Task: estimate the ML-HSE06 hybrid DFT result for the (130) surface plane of Ge$_2$SeS (Pmc2$_1$) (from the bulk band edges).
Answer: ionization potential (IP) 5.40 eV

Task: estimate the ML-HSE06 hybrid DFT result for the (10$\bar{1}$) surface plane of Bi$_2$InS$_4$F (C2) (from the bulk band edges).
Answer: ionization potential (IP) 6.30 eV

Q: What does ML-HSE06 hybrid DFT give for the (001) surface plane of BaYAgSe$_3$ (Cmcm) (from the bulk band edges)?
A: The ionization potential (IP) is 4.97 eV.

Q: What does ML-r2SCAN+rVV10 give for the (110) surface plane of Bi$_3$AsSe$_6$ (Cmc2$_1$) (from the bulk band edges)?
A: The ionization potential (IP) is 5.43 eV.